These calculated values have been blurred a little, so none is exact.

Estimated segregation energy relative to the bulk for wide sample 7 of the Si/amorphous Ti0.50Si0.50 junction with Si replaced by P at site 23 of the film (coordination shell of 7 Ti and 2 Si) (approximate r2SCAN (Ansatz, on VASP's structure, k points: 3)): -0.52 eV.
Method: approximate hybrid DFT (HSE06); property: metastable transition level ε(1-/0) measured down from the CBM; structure: Zn on Al's site next to interstitial H in α-Al2O3 (R-3c); value: 1.56 eV.
Approximate hybrid DFT (HSE06) puts the binding energy of the complex for (Ga_Si–P_Si)²⁻ formed from Ga_Si¹⁻ + P_Si¹⁻ (> 0 is attractive) for a gallium-on-silicon substitution paired with a phosphorus-on-silicon substitution in alpha-quartz silicon(IV) oxide (remark: the host may rearrange around Ga_Si–P_Si(-2)) at -0.17 eV.
Our approximate DFT (r2SCAN) estimate of the grain boundary segregation free energy for Ag alloyed with Hf (T = 800 K) is -0.21 eV.
For Sr0.5Ba0.5TiO3/Ca0.5Sr0.5SnO3, pseudomorphic on Ba0.5Sr0.5TiO3(001), the VBO (Ba0.5Sr0.5TiO3 relative to Sr0.5Ca0.5SnO3) expected from approximate dielectric-dependent hybrid+SOC is about 1.15 eV.
Question: For a carbon-on-nitrogen substitution paired with a zinc-on-gallium substitution in wurtzite gallium mononitride (P63mc), what is the binding energy of the complex for neutral pair from neutral constituents (> 0 is attractive) in approximate hybrid DFT (HSE06)? Answer: 0.77 eV.
Modelling substitutional S on the N site at the Al0.25Ga0.75N/GaN(0001) interface (2.85×10¹⁴ cm⁻²) with approximate DFT (r2SCAN), one finds that the energy of segregation to the interface from within Al0.25Ga0.75N is about -0.2 eV.
